Estimates for ideal, clean interfaces

1. Fd-3m TiW(100) [bcc (100)] on Pnma NiSi(001): surrogate r2SCAN+rVV10 work per unit area to separate the interface into two free surfaces 4.39 J/m²
2. P42/n Nb3Si(100) on Im-3m Li(110): surrogate r2SCAN+rVV10 work per unit area to separate the interface into two free surfaces 1.89 J/m²
3. Fm3̄m ScSb (100)/C2/m CoGe (001): surrogate r2SCAN+rVV10 work per unit area to separate the interface into two free surfaces 2.24 J/m²
4. Fm-3m Cu(100) on I4mm Pb2ZrTiO6(110) [perovskite (100)]: surrogate r2SCAN+rVV10 (remark: this method failed a lab check: work of separation) work per unit area to separate the interface into two free surfaces 1.41 J/m²
5. P6₃/mmc Zr₃Al₃C₅ (0001)/Fm3̄m BaF₂ (111): surrogate r2SCAN+rVV10 (remark: this method failed a lab check: work of separation) work per unit area to separate the interface into two free surfaces 1.07 J/m²
6. R3̄m RbSmO₂ (101̄4)/I4/mmm CaO₂ (001): surrogate r2SCAN+rVV10 work per unit area to separate the interface into two free surfaces 1.18 J/m²
7. R3̄ ZnSnF₆ (011̄2)/Fdd2 PtF₄ (110): surrogate r2SCAN+rVV10 work per unit area to separate the interface into two free surfaces 0.9 J/m²
8. P-6m2 NbN(10-10) on F-43m GaAs(110): surrogate r2SCAN+rVV10 (remark: this method failed a lab check: work of separation) work per unit area to separate the interface into two free surfaces 0.6 J/m²
9. R32 Ni₃Se₂ (011̄2)/Pm3̄m CoGa (110): surrogate r2SCAN+rVV10 work per unit area to separate the interface into two free surfaces 1.61 J/m²
10. P3̄m1 ZrTe₂ (0001)/R3m NiS (022̄1): surrogate r2SCAN+rVV10 work per unit area to separate the interface into two free surfaces 0.46 J/m²
11. P6₃/mmc Co (0001)/Pnma Sn₂S₃ (001): surrogate r2SCAN+rVV10 (remark: this method failed a lab check: work of separation) work per unit area to separate the interface into two free surfaces 1.46 J/m²
12. Pm-3m HoTl(110) on P63/mmc Sr(10-10): surrogate r2SCAN+rVV10 work per unit area to separate the interface into two free surfaces 1.4 J/m²
13. I4̄2d CuInSe₂ (110)/P6̄m2 InSe (0001): surrogate r2SCAN+rVV10 work per unit area to separate the interface into two free surfaces 0.18 J/m²
14. Pnma MoGe2(001) on P21/m Ir4Si5(001): surrogate r2SCAN+rVV10 work per unit area to separate the interface into two free surfaces 4.03 J/m²
15. Zr (0001) on top of Sn-terminated CaSnO₃ (010): surrogate r2SCAN+rVV10 (remark: this method failed a lab check: a work of adhesion's change between two substrates) reversible work per unit area to separate the interface into two free surfaces 5.12 J/m²
16. W (110) on top of SrSnO₃ (001): surrogate r2SCAN+rVV10 (remark: this method failed a lab check: a work of adhesion's change between two substrates) reversible work per unit area to separate the interface into two free surfaces 3.22 J/m²
17. Cmce P (010)/4H SiC (101̄0): surrogate r2SCAN+rVV10 work per unit area to separate the interface into two free surfaces 1.37 J/m²
18. R3̄m Ti₈C₅ (0001)/P4₂/nmc HfO₂ (101): surrogate r2SCAN+rVV10 (remark: this method failed a lab check: work of separation) work per unit area to separate the interface into two free surfaces 3.53 J/m²
19. Fm3̄m CaO (100)/Pnma SrIn₂O₄ (001): surrogate r2SCAN+rVV10 work per unit area to separate the interface into two free surfaces 1.26 J/m²
20. I-42d AgGaS2(101) on P3121 Se(10-10): surrogate r2SCAN+rVV10 work per unit area to separate the interface into two free surfaces 0.38 J/m²
21. I4/mcm CoSn₂ (110)/I4̄2d CuGaS₂ (103): surrogate r2SCAN+rVV10 (remark: this method failed a lab check: work of separation) work per unit area to separate the interface into two free surfaces 1.21 J/m²
22. Pm3̄m LaZn (111)/P4₂/mnm MgF₂ (101): surrogate r2SCAN+rVV10 (remark: this method failed a lab check: work of separation) work per unit area to separate the interface into two free surfaces 0.79 J/m²
23. Pm3̄m SrHg (100)/R3̄m MgB₉N (0001): surrogate r2SCAN+rVV10 (remark: this method failed a lab check: work of separation) work per unit area to separate the interface into two free surfaces 1.42 J/m²
24. Zr (0001) on top of polar orthorhombic hafnia-structured HfO₂ (210): surrogate r2SCAN+rVV10 (remark: this method failed a lab check: a work of adhesion's change between two substrates) reversible work per unit area to separate the interface into two free surfaces 2.14 J/m²